Machine-learning estimates, not calculations

## zinc blende gallium(III) phosphide in F-43m, Ni–Se defect pair (Ni_{i}–Se_{P})
estimated DFT-HSE06 results
remark: shallow levels aren't counted
transition level above valence band (+2/+1): 0.05 eV

## theta-aluminum oxide, Ni–H defect pair (Ni_{i}–H_{i})
estimated DFT-HSE06 results
binding energy (positive if they attract) (H_i(-1) + Ni_i(0) → H_i–Ni_i(-1)): 0.4 eV

## alpha-germanium, O–Zn defect pair (O_{i}–Zn_{Ge})
estimated DFT-HSE06 results
binding energy (positive if they attract) (Zn_Ge(-2) + O_i(0) + 2 h⁺ → Zn_Ge–O_i(0)): 0.21 eV

## 2H-tungsten diselenide in P63/mmc, N–Be defect pair (N_{i}–Be_{W})
ML-estimated DFT-HSE06 results
remark: shallow levels aren't counted
transition level above valence band (-1/-2): 1.04 eV

## monoclinic ZrO2 in P21/c, As on O's site next to La on Zr's site
surrogate DFT-HSE06 results
binding energy (positive if they attract) (Fermi level at the conduction band's bottom): -0.03 eV

## hexagonal gallium(III) nitride, Co–S defect pair (Co_{i}–S_{N})
ML-predicted DFT-HSE06 results
binding energy (positive if they attract) (Fermi level at mid-gap): -0.58 eV

## w-aluminum nitride, Sn–Si defect pair (Sn_{Al}–Si_{N})
surrogate DFT-HSE06 results
binding energy (positive if they attract) (Si_N(+3) + Sn_Al(+1) → Si_N–Sn_Al(+4)): -0.48 eV

## m-hafnia, Sn–N defect pair (Sn_{Hf}–N_{O})
surrogate DFT-HSE06 results
remark: shallow levels aren't counted
transition level above valence band (+3/+2): 1.4 eV

## silicon-I, Si–Ni defect pair (Si_{i}–Ni_{i})
ML-estimated DFT-HSE06 results
binding energy (positive if they attract) (Fermi level at the valence band's top): 0.45 eV

## bixbyite indium(III) oxide, Zn–Re defect pair (Zn_{In}–Re_{In})
ML-predicted DFT-HSE06 results
remark: shallow levels aren't counted
transition level above valence band (+2/+1): 2.29 eV

## beta-gallium(III) oxide in C2/m, Mo–Mg defect pair (Mo_{Ga}–Mg_{Ga})
surrogate DFT-HSE06 results
binding energy (positive if they attract) (Fermi level at mid-gap): 0.84 eV

## sinoite (disilicon dinitride oxide), Li–I defect pair (Li_{i}–I_{N})
ML-estimated DFT-HSE06 results
remark: shallow levels aren't counted
transition level above valence band (+1/-1): 4.92 eV

## IGZO (InGaZnO4) in P2/m, Si–Li defect pair (Si_{Zn}–Li_{Ga}), alloy in an ordered configuration
ML-DFT-HSE06 results
binding energy (positive if they attract) (Li_Ga(0) + Si_Zn(+2) → Li_Ga–Si_Zn(+2)): 0.47 eV

## rhombohedral LaAlO3 in R-3c, C on Al's site next to Ge on Al's site
ML-predicted DFT-HSE06 results
binding energy (positive if they attract) (Fermi level at the conduction band's bottom): 0.48 eV

## 4H-silicon carbide, C vacancy adjacent to vanadium at the C position
ML-predicted DFT-HSE06 results
remark: shallow levels aren't counted
transition level above valence band (+1/0): 1.67 eV

## wurtzite zinc(II) oxide in P63mc, vanadium interstitial adjacent to P at the O position
surrogate DFT-HSE06 results
binding energy (positive if they attract) (P_O(0) + vanadium_i(+2) → P_O–vanadium_i(+2)): 1.97 eV

## cubic boron nitride, B–Ca defect pair (B_{i}–Ca_{B})
ML-DFT-HSE06 results
binding energy (positive if they attract) (Ca_B(-1) + B_i(-1) → Ca_B–B_i(-2)): 0.9 eV

## 2H-MoS2 in P63/mmc, C on Mo's site next to In on Mo's site
ML-predicted DFT-HSE06 results
binding energy (positive if they attract) (Fermi level at the valence band's top): 0.65 eV

## zinc blende SiGe, N–B defect pair (N_{i}–B_{Ge}), alloy in an ordered configuration
ML-predicted DFT-HSE06 results
binding energy (positive if they attract) (B_Ge(-1) + N_i(0) → B_Ge–N_i(-1)): 0.58 eV

## cassiterite (stannic oxide), P–As defect pair (P_{O}–As_{Sn})
ML-predicted DFT-HSE06 results
binding energy (positive if they attract) (between neutral defects): 2.04 eV

## fcc rhodium metal, V_{Rh}-mediated Ba_{Rh} diffusion
ML-DFT-r2SCAN results
migration barrier: 2.27 eV

## ceria (CeO2) in Fm-3m, Ge on Ce's site next to Li on Ce's site
estimated DFT-HSE06 results
binding energy (positive if they attract) (Ge_Ce(0) + Li_Ce(+1) → Ge_Ce–Li_Ce(+1)): 0.82 eV

## ZnTe in F-43m, C migration by the interstitial mechanism, zinc-blende, charge 0
ML-estimated DFT-r2SCAN results
migration barrier: 0.62 eV

## argutite (germania), F–Nb defect pair (F_{i}–Nb_{Ge})
ML-predicted DFT-HSE06 results
binding energy (positive if they attract) (Nb_Ge(+1) + F_i(-1) → Nb_Ge–F_i(0)): 0.88 eV